Estimates, from a fitted model

# ML-estimated enthalpy of formation [eV atom⁻¹]; ML-estimated volume per atom [Å³]; ML-estimated melting temperature [K]
Al4Ge3, -0.08, 20, 870
Nb3Si2, -0.67, 15.8, 2700
Ge4Cl9, -0.94, 27, 360
TlI3, -0.34, 41, 490
RhMo3, -0.04, 15.1, 2000
Cu0.92Co0.5175Zn1.5525S4, -0.62, 17.7, 1200
Al2CaO12Rb8Sn2, -2.27, 18.0, 1400
LuBr3, -2.12, 33, 1200
Zn2MgSe3, -1.07, 24, 1500
Mn2.28Co0.72TeO6, -1.70, 11.5, 1600
SbRe2 (I4/mmm), 0.13, 17.1, 2100
Ba2B2S5, -1.45, 24, 1200
Li8SiS6, -1.42, 16.7, 1300
PdBa, -0.58, 30, 1200
AsBr3F6, -1.35, 20, 300
Ca2Ru, -0.04, 28, 1100